Formula  Symmetry  Case  Theory  Remark  Result
amorphous Ge66Hf25Mo9 oxide  -  -  ML-r2SCAN+rVV10  a learned potential made the glass  elastic modulus 62 GPa
Fe₂Co₄SiAs  P4/mmm, tetragonal  -  ML-r²SCAN  -  free-carrier plasma frequency 5.01 eV
Ba0.5Pb0.5SnO3/PbZrO3 on SrHfO3(001)  -  -  an ML model of a dielectric-dependent hybrid+SOC  this method failed a lab check  band offset CBM(second layer) − CBM(first layer) 1.24 eV
LiNi₃Al₂  P3̄m1, trigonal  neutral vacant Ni site, Ni-rich regime  ML-r²SCAN  -  defect formation enthalpy ΔHf 0.88 eV
Hf₄PdCu  Cmmm, orthorhombic  (001) facet  ML-r²SCAN  -  work function Φ 4.32 eV
Pnma PtSi(011) on Cmm2 V2MoO8(010)  -  -  ML-r2SCAN+rVV10 with HSE06 band edges  this method failed a lab check  electron Schottky barrier -0.12 eV
La4MgRh  F-43m  -  ML-r²SCAN  -  estimated band gap 0.00 eV
Cs3Tl(SeO4)2  P-3m1  -  ML-r²SCAN  -  me* 0.66 m₀
Nb₃SeCl₇  P3m1, trigonal  vacant Nb site  ML-HSE  further charges may be stable  E(-/0) - E_VBM 0.96 eV
Ca₆Mg₂₃  Fm3̄m, cubic  (100) facet  ML-RPBE  -  OH adsorption energy using the revised PBE functional of Hammer, Hansen and Nørskov -1.98 eV
Mg₂Ru₂Cr₂O₉  P3̄c1, trigonal  -  ML-HSE  -  estimated band gap 1.59 eV
CaMnO₃(100) [Pnma]/CuGaS₂(110) [I4̄2d] interface  -  -  ML-r2SCAN+rVV10  this method failed a lab check  ideal work of separation (W_sep) 1.37 J/m2
Ir(111) on SrMoO4(112) (scheelite structure)  -  -  ML-r2SCAN+rVV10  this method failed a lab check  separation work 0.81 J/m2
film of Mo₂C(101) [Pbcn] on LiF(100) [Fm3̄m]  -  -  ML-r2SCAN+rVV10 with HSE06 band edges  this method failed a lab check  electron Schottky barrier 4.96 eV
CuNbS₃  Pnma, orthorhombic  Nb on the Cu site, in the growth regime where the defect forms most readily  ML-r2SCAN with HSE06 band edges  further charges may be stable  E_form (EF at midgap) 1.12 eV
Ge₀.₀₃₁₂₅Si₀.₉₆₈₇₅–Ge₀.₆₂₅Si₀.₃₇₅ heterointerface, coherently strained to (001)-oriented Ge  -  -  ML-HSE06+SOC  this method failed a lab check  band offset CBM(second layer) − CBM(first layer) 0.53 eV
ZrZn₂P₂  P4/nmm, tetragonal  -  ML-r²SCAN  -  modulus of rigidity (G) 41.5 GPa
ML GaSe on a Rh(100) electrode  -  -  ML-r2SCAN+rVV10  -  work of separation without relaxation 1.29 J/m2
CaAl₂GeO₆  P1̄, triclinic  -  ML-r²SCAN  -  modulus of rigidity (G) 70 GPa
Ba₄Mn₃O₁₀  Cmce, orthorhombic  (110) facet, from the bulk band edges  ML-HSE  -  E_vac − E_VBM 5.13 eV
Hf₃MoSi₂  P3̄m1, trigonal  -  ML-r²SCAN  -  modulus of rigidity (G) 90 GPa
two-layer TaBr₂ slab  -  -  ML-r2SCAN+rVV10  this method failed a lab check  work of adhesion (Wad) 0.244 J/m2
VSi₂–CdSe(0001) interface  -  -  ML-r²SCAN  -  energy per unit interface area 1.48 J/m2
V6Ga3Ge15SbN  Fdd2  (001) surface  ML-DFT-LDA  -  γ_surf 1.08 J/m2
NbAs(001) [I4₁md]/CoGe(001) [C2/m] interface  -  -  ML-r2SCAN+rVV10  this method failed a lab check  ideal work of separation (W_sep) 4.41 J/m2
a-In₀.₇₂Ge₀.₂Sn₀.₀₈O₁.₆₄  -  -  ML-r2SCAN+rVV10  a learned potential made the glass  elastic modulus 103 GPa
VSn2Ge8H4W2O12  P2/c  -  ML-r2SCAN+rVV10  -  modulus of rigidity (G) 21.9 GPa
double perovskite Ba₂ZnMoO₆  -  T/K = 300  ML-r²SCAN  -  κ_lat without phonon-isotope scattering 4.1 W/m·K
MgAg(110) [Pm3̄m]/Cu(110) [Fm3̄m] interface, coincidence cell 3  -  -  ML-r2SCAN+rVV10  this method failed a lab check  ideal work of separation (W_sep) 2.53 J/m2
K₂NaGdH₄F₂  Cc, monoclinic  -  ML-r2SCAN+rVV10  -  K0 27.4 GPa
BiHg2  I4/mmm  -  ML-r²SCAN  -  K0 34.8 GPa
RbGaAl₂Cl₈  R3̄, rhombohedral  -  ML-r2SCAN+rVV10  -  me* 0.70 m₀